Estimates for ideal, clean interfaces

estimated r2SCAN+rVV10 run on Im-3m Ta(110) on Fm-3m NiO(100) (remark: this method failed a lab check: work of separation) finished: work of separation = 1.52 J/m²
estimated r2SCAN+rVV10 run on Hf (0001)/BN (110) (zinc blende type) interface (remark: this method failed its lab check) finished: work of separation = 2.8 J/m²
estimated r2SCAN+rVV10 run on Fm-3m PtIn2(111) on R-3m KNdS2(10-11) (remark: this method failed a lab check: work of separation) finished: work of separation = 0.58 J/m²
estimated r2SCAN+rVV10 run on Pb3O4 (100)/BiGaO3 (100) finished: work of separation = 0.73 J/m²
estimated r2SCAN+rVV10 run on Sm2O2S (0001)/Tm2O2S (0001) finished: work of separation = 2.32 J/m²
estimated r2SCAN+rVV10 run on Pbca PdSe2(001) on I-4 ZnIn2Se4(100) finished: work of separation = 0.24 J/m²
estimated r2SCAN+rVV10 run on Fm-3m Co2FeSi(111) on I4/mmm Ca4Bi2O(001) (remark: this method failed a lab check: work of separation) finished: work of separation = 1.77 J/m²
estimated r2SCAN+rVV10 run on Fm-3m Pb(110) on Pnma TlAgTe(001) (remark: this method failed a lab check: work of separation) finished: work of separation = 0.78 J/m²
estimated r2SCAN+rVV10 run on C2/m Pt3Si(11-1) on I4/mcm Co2B(110) finished: work of separation = 4.16 J/m²
estimated r2SCAN+rVV10 run on P6/mmm LaGa2(0001) on Fm-3m Th(111) finished: work of separation = 2.7 J/m²
estimated r2SCAN+rVV10 run on Pm-3m ThRh3(111) on P-4m2 AlInAs2(100) [zincblende (110)] (remark: this method failed a lab check: work of separation) finished: work of separation = 2.75 J/m²
estimated r2SCAN+rVV10 run on WB2 (0001)/Sr3P2O8 (01-15) (remark: this method failed a lab check: work of separation) finished: work of separation = 1.31 J/m²
estimated r2SCAN+rVV10 run on TiGa3 (001)/TaN (10-10) [P-62m] finished: work of separation = 3.83 J/m²
estimated r2SCAN+rVV10 run on I-4 Ni3P(101) on P6222 TaGe2(10-10) finished: work of separation = 3.26 J/m²
estimated r2SCAN+rVV10 run on RbNdS2 (10-11)/ZnSe (110) finished: work of separation = 0.36 J/m²
estimated r2SCAN+rVV10 run on Mo2C (111)/Gd2Ti2O7 (110) (remark: this method failed a lab check: work of separation) finished: work of separation = 1.65 J/m²